Surrogate-model predictions

According to surrogate r2SCAN+rVV10, Pm-3m SrTl(110) on C2/m Ga2O3(100) (remark: this method failed a lab check: work of separation) has a work of separation (WoS) of 1.2 J m-2.

At the surrogate r2SCAN+rVV10 level, P63/mmc PtSb(10-10) on P-4m2 InGaP2(100) [zincblende (110)] (remark: this method failed a lab check: work of separation) shows a work of separation (WoS) of 1.42 J m-2.

According to surrogate r2SCAN+rVV10, cubic Cu$_{3}$VS$_{4}$(110) on top of orthorhombic Rh$_{2}$O$_{3}$(100) has a work of separation (WoS) of 1.13 J m-2.

According to surrogate r2SCAN+rVV10, tetragonal WO$_{3}$(001) on top of scheelite-type SrZnF$_{4}$(001) has a work of separation (WoS) of 0.64 J m-2.

At the surrogate r2SCAN+rVV10 level, cubic Ti$_{2}$C(111) on top of rhombohedral InSe(0001) (remark: this method failed a lab check: work of separation) shows a work of separation (WoS) of 2.66 J m-2.

According to surrogate r2SCAN+rVV10, Fm-3m Al(100) on Pnma Ir2Si(010) has a work of separation (WoS) of 3.98 J m-2.

At the surrogate r2SCAN+rVV10 level, TiSi$_{2}$(010) (Fddd) on top of tetragonal PdHg(111) shows a work of separation (WoS) of 2.82 J m-2.

At the surrogate r2SCAN+rVV10 level, orthorhombic NbB(001) on top of hexagonal LaSeF(0001) (remark: this method failed a lab check: work of separation) shows a work of separation (WoS) of 1.52 J m-2.

At the surrogate r2SCAN+rVV10 level, P63/mcm Nb5N6(0001) on Fm-3m MgS(100) (remark: this method failed a lab check: work of separation) shows a work of separation (WoS) of 1.31 J m-2.

According to surrogate r2SCAN+rVV10, hexagonal Pt$_{2}$Ge(10-11) on top of rock-salt LuN(100) (remark: this method failed a lab check: work of separation) has a work of separation (WoS) of 2.32 J m-2.

According to surrogate r2SCAN+rVV10, orthorhombic BaTiO3(010) deposited on Tl2PtCl6(110) has a work of separation (WoS) of 0.39 J m-2.

According to surrogate r2SCAN+rVV10, tetragonal Cr$_{5}$B$_{3}$(101) on top of cubic ZnS(110) (remark: this method failed a lab check: work of separation) has a work of separation (WoS) of 2.17 J m-2.

At the surrogate r2SCAN+rVV10 level, P63/mmc Tc(0001) on F-43m AgI(110) (remark: this method failed a lab check: work of separation) shows a work of separation (WoS) of 1.2 J m-2.

According to surrogate r2SCAN+rVV10, tetragonal SrGa$_{4}$(112) on top of MAX-phase Ti$_{2}$AlN(0001) has a work of separation (WoS) of 3.1 J m-2.

At the surrogate r2SCAN+rVV10 level, tetragonal TiAl(110) on top of β-Mo$_{2}$N(100) shows a work of separation (WoS) of 4.28 J m-2.

At the surrogate r2SCAN+rVV10 level, cubic LaRu$_{2}$(100) on top of bcc Ta(110) shows a work of separation (WoS) of 4.26 J m-2.

According to surrogate r2SCAN+rVV10, α-V$_{2}$C(110) on top of tetragonal InGaAs$_{2}$(100) [zincblende (110)] (remark: this method failed a lab check: work of separation) has a work of separation (WoS) of 3.47 J m-2.

According to surrogate r2SCAN+rVV10, I4/mcm Ta2B(101) on Pm-3m SrTiO3(100) (remark: this method failed a lab check: work of separation) has a work of separation (WoS) of 3 J m-2.

According to surrogate r2SCAN+rVV10, Pbca HfO2(011) on Pbcn MgNb2O6(100) has a work of separation (WoS) of 2.22 J m-2.

At the surrogate r2SCAN+rVV10 level, Ag(001) on Si3N4(10−10) (β-silicon nitride structure) (remark: this method failed its lab check) shows an interfacial cleavage energy of 0.87 J m-2.

At the surrogate r2SCAN+rVV10 level, orthorhombic NaAlF$_{4}$(010) on top of SiO$_{2}$(110) (I-42d) shows a work of separation (WoS) of 0.89 J m-2.

At the surrogate r2SCAN+rVV10 level, hexagonal Ni$_{3}$N(11-21) on top of orthorhombic Ag$_{3}$Sn(001) shows a work of separation (WoS) of 2.47 J m-2.

According to surrogate r2SCAN+rVV10, CsCl-type NdCd(100) on top of cubic RbBr(100) (remark: this method failed a lab check: work of separation) has a work of separation (WoS) of 0.36 J m-2.

According to surrogate r2SCAN+rVV10, post-perovskite CaPtO$_{3}$(110) on top of spinel MgSc$_{2}$S$_{4}$(110) has a work of separation (WoS) of 2.31 J m-2.

At the surrogate r2SCAN+rVV10 level, rhombohedral MgAl$_{2}$Se$_{4}$(0001) on top of rhombohedral YOF(01-12) shows a work of separation (WoS) of 0.4 J m-2.

At the surrogate r2SCAN+rVV10 level, cubic Xe(110) on top of chalcopyrite AgAlTe$_{2}$(101) shows a work of separation (WoS) of 0.17 J m-2.

According to surrogate r2SCAN+rVV10, cubic KZnF$_{3}$(110) on top of tetragonal CdSnP$_{2}$(100) has a work of separation (WoS) of 0.62 J m-2.

According to surrogate r2SCAN+rVV10, R-3m RbYS2(11-20) on R-3m KDyS2(0001) has a work of separation (WoS) of 0.41 J m-2.

According to surrogate r2SCAN+rVV10, bcc Ta(100) on top of cubic TbNiSb(100) (remark: this method failed a lab check: work of separation) has a work of separation (WoS) of 3.25 J m-2.

At the surrogate r2SCAN+rVV10 level, tetragonal Ba$_{2}$SnO$_{4}$(001) on top of cubic BaSe(100) shows a work of separation (WoS) of 0.41 J m-2.

According to surrogate r2SCAN+rVV10, cubic BP(111)B on top of trigonal SrMg$_{2}$N$_{2}$(0001) has a work of separation (WoS) of 2.86 J m-2.

At the surrogate r2SCAN+rVV10 level, Fd-3m YPt2(111) on P63/mmc Lu(0001) shows a work of separation (WoS) of 4.2 J m-2.